BaTiO3/Sr0.5Pb0.5Zr0.25Sn0.75O3 interface, strained to La0.5Bi0.5LuO3 (001) by an ML model of a dielectric-dependent hybrid+SOC (remark: this method failed a lab check) -> electron barrier from the first layer into the second 1.4 eV
β-Al0.5In0.5GaO3/β-Ga2O3 on β-In0.25Ga1.75O3(001) by an ML model of a dielectric-dependent hybrid+SOC (remark: this method failed a lab check) -> electron barrier from the first layer into the second -0.1 eV
LaY0.5Sc0.5O3/Ba0.5Sr0.5Hf0.25Ti0.75O3 interface, strained to KTaO3 (001) by an ML model of a dielectric-dependent hybrid+SOC (remark: this method failed a lab check) -> electron barrier from the first layer into the second -3.0 eV
CaTi0.75Sn0.25O3/SrZrO3 interface, strained to Sr0.5Ca0.5ZrO3 (001) by an ML model of a dielectric-dependent hybrid+SOC (remark: this method failed a lab check) -> electron barrier from the first layer into the second 1.6 eV
Ba0.5Pb0.5Sn0.75Ti0.25O3/LaScO3 interface, strained to LaInO3 (001) by an ML model of a dielectric-dependent hybrid+SOC (remark: this method failed a lab check) -> electron barrier from the first layer into the second 2.0 eV
β-Ga2O3/β-Ga1.5In0.5O3 interface, strained to β-AlIn0.5Ga0.5O3 (010) by an ML model of a dielectric-dependent hybrid+SOC (remark: this method failed a lab check) -> electron barrier from the first layer into the second -0.4 eV
β-Ga1.25Al0.75O3/β-Ga0.75Al1.25O3 interface, strained to β-Al0.5Ga1.5O3 (−201) by an ML model of a dielectric-dependent hybrid+SOC (remark: this method failed a lab check) -> electron barrier from the first layer into the second 0.5 eV
β-Al1.25In0.25Ga0.5O3/β-Ga1.75Al0.25O3 interface, strained to β-Al0.5Ga1.5O3 (010) by an ML model of a dielectric-dependent hybrid+SOC (remark: this method failed a lab check) -> electron barrier from the first layer into the second -0.5 eV
LaGa0.75Sc0.25O3/YGa0.5In0.5O3 on YScO3(001) by an ML model of a dielectric-dependent hybrid+SOC (remark: this method failed a lab check) -> electron barrier from the first layer into the second -1.1 eV
NaTaO3/NaSbO3 on LSAT(001) by an ML model of a dielectric-dependent hybrid+SOC (remark: this method failed a lab check) -> electron barrier from the first layer into the second -1.4 eV
CaSnO3/Bi0.5La0.5ScO3 interface, strained to SrHf0.5Ti0.5O3 (001) by an ML model of a dielectric-dependent hybrid+SOC (remark: this method failed a lab check) -> electron barrier from the first layer into the second 0.6 eV
Na0.5K0.5SbO3/YScO3 interface, strained to Ba0.5Pb0.5TiO3 (001) by an ML model of a dielectric-dependent hybrid+SOC (remark: this method failed a lab check) -> electron barrier from the first layer into the second 3.9 eV
β-Al1.5Ga0.5O3/β-Ga2O3 on β-Ga2O3(001) by an ML model of a dielectric-dependent hybrid+SOC (remark: this method failed a lab check) -> electron barrier from the first layer into the second -1.3 eV
Y0.5La0.5ScO3/SrTi0.75Hf0.25O3 interface, strained to SrZrO3 (001) by an ML model of a dielectric-dependent hybrid+SOC (remark: this method failed a lab check) -> electron barrier from the first layer into the second -2.4 eV
KTa0.25Sb0.75O3/NaTaO3 on K0.5Ag0.5TaO3(001) by an ML model of a dielectric-dependent hybrid+SOC (remark: this method failed a lab check) -> electron barrier from the first layer into the second 1.4 eV
Bi0.5La0.5InO3/PbTiO3 interface, strained to KTaO3 (001) by an ML model of a dielectric-dependent hybrid+SOC (remark: this method failed a lab check) -> electron barrier from the first layer into the second -1.4 eV
β-Al0.75In0.5Ga0.75O3/β-AlGa0.75In0.25O3 interface, strained to β-AlGaO3 (001) by an ML model of a dielectric-dependent hybrid+SOC (remark: this method failed a lab check) -> electron barrier from the first layer into the second 0.6 eV
La0.5Bi0.5ScO3/SrGeO3 on KTaO3(001) by an ML model of a dielectric-dependent hybrid+SOC (remark: this method failed a lab check) -> electron barrier from the first layer into the second -2.5 eV
β-Ga1.5Al0.5O3/β-Al1.25In0.5Ga0.25O3 interface, strained to β-Al0.25Ga1.75O3 (010) by an ML model of a dielectric-dependent hybrid+SOC (remark: this method failed a lab check) -> electron barrier from the first layer into the second -0.1 eV
SrSn0.75Hf0.25O3/LaScO3 interface, strained to SrZrO3 (001) by an ML model of a dielectric-dependent hybrid+SOC (remark: this method failed a lab check) -> electron barrier from the first layer into the second 1.6 eV
KNbO3/Y0.5La0.5InO3 interface, strained to GdScO3 (001) by an ML model of a dielectric-dependent hybrid+SOC (remark: this method failed a lab check) -> electron barrier from the first layer into the second 2.0 eV
β-Al0.5In0.25Ga1.25O3/β-Al1.25In0.25Ga0.5O3 interface, strained to β-Ga2O3 (001) by an ML model of a dielectric-dependent hybrid+SOC (remark: this method failed a lab check) -> electron barrier from the first layer into the second 0.5 eV
CaHf0.5Ti0.5O3/Y0.5Bi0.5ScO3 on SrGeO3(001) by an ML model of a dielectric-dependent hybrid+SOC (remark: this method failed a lab check) -> electron barrier from the first layer into the second 0.4 eV
β-Ga0.5Al1.5O3/β-In0.5Al1.5O3 interface, strained to β-Al0.5In0.25Ga1.25O3 (010) by an ML model of a dielectric-dependent hybrid+SOC (remark: this method failed a lab check) -> electron barrier from the first layer into the second -0.6 eV
BaZrO3/CaHfO3 interface, strained to BaSnO3 (001) by an ML model of a dielectric-dependent hybrid+SOC (remark: this method failed a lab check) -> electron barrier from the first layer into the second 1.3 eV
BaSnO3/CaSn0.75Hf0.25O3 interface, strained to Na0.5Ag0.5NbO3 (001) by an ML model of a dielectric-dependent hybrid+SOC (remark: this method failed a lab check) -> electron barrier from the first layer into the second 2.1 eV
Pb0.5Ba0.5SnO3/PbZrO3 interface, strained to Ba0.5Pb0.5ZrO3 (001) by an ML model of a dielectric-dependent hybrid+SOC (remark: this method failed a lab check) -> electron barrier from the first layer into the second 1.4 eV
β-Ga2O3/β-Ga0.5Al1.5O3 interface, strained to β-AlIn0.25Ga0.75O3 (010) by an ML model of a dielectric-dependent hybrid+SOC (remark: this method failed a lab check) -> electron barrier from the first layer into the second 1.5 eV
BaGe0.75Zr0.25O3/PbTiO3 interface, strained to KNb0.75Sb0.25O3 (001) by an ML model of a dielectric-dependent hybrid+SOC (remark: this method failed a lab check) -> electron barrier from the first layer into the second -0.3 eV
β-Ga1.5Al0.5O3/β-Al0.5In0.25Ga1.25O3 interface, strained to β-Al1.25In0.5Ga0.25O3 (−201) by an ML model of a dielectric-dependent hybrid+SOC (remark: this method failed a lab check) -> electron barrier from the first layer into the second 0.0 eV
Y0.5Bi0.5Al0.5Lu0.5O3/KNbO3 on PbSnO3(001) by an ML model of a dielectric-dependent hybrid+SOC (remark: this method failed a lab check) -> electron barrier from the first layer into the second -1.9 eV
β-Al0.75In0.25GaO3/β-Al0.75Ga1.25O3 on β-AlGaO3(010) by an ML model of a dielectric-dependent hybrid+SOC (remark: this method failed a lab check) -> electron barrier from the first layer into the second 0.3 eV